# Output of a DFT surrogate for materials that may not exist (not calculations)

Au2Ti7(11-20) surface (P-3m1) / ML-DFT (r2SCAN) / WF: 4.22 eV
ZrPd3 on c-BN(001) / ML-DFT (r2SCAN) / interfacial energy γ: 4.20 J/m^2
Ir4CaB4(110) surface (P4_2/n) / ML-DFT (r2SCAN) / surface energy σ: 1.69 J/m^2
Pt host with Tl solute at T = 800 K / ML-DFT (r2SCAN) / GB segregation free energy: -0.42 eV
AgRhBa2(11-2) surface (P2_1/m) / ML-DFT (r2SCAN) / WF: 2.46 eV
monoclinic TaAs2(20-1) on a trigonal CaMg2Sb2(0001) substrate / ML-r2SCAN+rVV10 with HSE06 band edges (remark: this method failed a lab check) / electron injection barrier: 1.04 eV
ZnOsB2 (Pnma) / ML-DFT (r2SCAN) / modulus of rigidity: 112 GPa
Ru(0001) on SnO2(110) (rutile type) / ML-r2SCAN+rVV10 with HSE06 band edges / electron injection barrier: 0.03 eV
Bi2Te3 monolayer in contact with RhTe2 / ML-r2SCAN+rVV10 with HSE06 band edges (remark: this method failed a lab check) / electron injection barrier: -0.23 eV
GaN (F-43m), Sn_N center, growth conditions most conducive to defect formation / ML-r2SCAN with HSE06 band edges (remark: further charges may be stable) / defect formation enthalpy with the Fermi energy at midgap: 6.63 eV
Sn2BiPtNa2(10-1) surface (P2_1/m) / ML-RPBE / E_ad of N using RPBE: 1.28 eV
Zn5Hf2O8F2 (P21/c), (010) surface / ML-DFT (r2SCAN) / ionisation energy: 6.56 eV
ZnSrBaTeO6 (F-43m) / ML-r2SCAN and HSE06 / static relative permittivity: 20.0
ordered CaPTe0.5Se4.5 (P-1) / ML-DFT (r2SCAN) (remark: without LO-TO splitting) / highest Γ-point phonon frequency: 459 cm-1
ordered Hg0.5Zn0.5Se0.25S0.75 (C2) / ML-r2SCAN+rVV10 / B_0: 68 GPa
IrNb2Ta (P4_2/mmc) / ML-DFT (r2SCAN) / modulus of rigidity: 120 GPa